ML estimates for known or invented materials

Q: What does ML-r²SCAN+rVV10, from the Fermi surface give for Ti3C2 (Fddd, #70)?
A: The mean intraband plasma frequency is 2.6 eV.